Rb9Sr2Sc3Ir2F30 (Fm-3m), (100) surface, from the bulk band edges
functional: ML-HSE
ionization energy: 5.9 eV

2L-CaC2N2H10
functional: ML-r2SCAN+rVV10
remark: this method failed a lab check
work of separation W_sep: 0.31 J m⁻²

Ba3LaV2Bi3O14 (R-3m), (01-12) surface, from the bulk band edges
functional: ML-r²SCAN
ionization energy: 5.2 eV

Co (Fm-3m), dilute S solute
functional: ML-r²SCAN
impurity solution energy relative to its pure element: 0.7 eV

LaW2SbO9 (No. 15)
functional: ML-r²SCAN
bulk modulus: 42 GPa

2L-TiTe
functional: ML-r2SCAN+rVV10
remark: this method failed a lab check
work of separation W_sep: 0.40 J m⁻²

orthorhombic ScSi(001) on top of rhombohedral ZnSnF6(01-12)
functional: ML-r2SCAN+rVV10
remark: this method failed a lab check
W_sep: 1.7 J m⁻²

Zn9SiAg6Ge2As12 (No. 149)
functional: ML-r2SCAN+rVV10
plasma frequency ωp: 1.0 eV

CdSb/a-Al2O3
functional: ML-r²SCAN
remark: a learned potential made the glass; this method failed a lab check
EWF: 4.2 eV

CrAg5(010) slab (No. 65)
functional: ML-r2SCAN+rVV10
work function Φ: 4.3 eV

TlPdLa (No. 12)
functional: ML-r2SCAN+rVV10
estimated energy gap: 0.0 eV

Pd(001) on a LiNbO3(11−20) substrate
functional: ML-r2SCAN+rVV10
remark: this method failed a lab check
W_sep: 1.1 J m⁻²

MgP (No. 123)
functional: ML-r2SCAN, quasi-harmonic to first order
direction-averaged linear expansion coefficient αL(300 K) computed with the r2SCAN functional: 16 ppm/°C

a-Nb-La-Al-O (cation ratio Nb:La:Al = 58:23:19)
functional: ML-r2SCAN+rVV10
remark: a learned potential made the glass
mass density: 4.8 g/cm3

a-Si-Zr-B-O (cation ratio Si:Zr:B = 70:25:5)
functional: ML-r2SCAN+rVV10
remark: a learned potential made the glass
mass density: 2.9 g/cm3

rhombohedral NiBr2(0001) on top of tetragonal InGaSb2(100) [zincblende (110)]
functional: ML-r2SCAN+rVV10
remark: this method failed a lab check
W_sep: 0.2 J m⁻²

a-La24.7Si13.2Hf3.3O36.5N22.4
functional: ML-r2SCAN+rVV10
remark: a learned potential made the glass
energy of formation from the elements: -2.8 eV per atom

Mn2Co4Au3(111) slab (No. 81)
functional: ML-RPBE
RPBE ΔE_ads(*H): -0.3 eV

a-Ge0.6Zr0.4O2/GaP stack
functional: ML-r2SCAN with hybrid band edges
remark: a learned potential made the glass; this method failed a lab check
CBO (Ge0.6Zr0.4O2 relative to GaP): 1.0 eV

In3As2Sb (I-4m2)
functional: ML-HSE
estimated energy gap: 0.2 eV

Sr8Sc7TlNi16As16 (No. 164)
functional: ML-r²SCAN
bulk modulus: 90 GPa

Ti(0001)/SnS monolayer contact
functional: ML-r2SCAN+rVV10 with HSE06 band edges
remark: this method failed a lab check
electron barrier height: 1.1 eV

Y10P5Se4 (No. 166)
functional: ML-r²SCAN
bulk modulus: 81 GPa

amorphous C74Ba15Mg11 oxynitride with 54% N
functional: ML-r2SCAN with HSE06's shift
remark: a learned potential made the glass; this method failed a lab check
estimated Tauc gap energy ET: 4.3 eV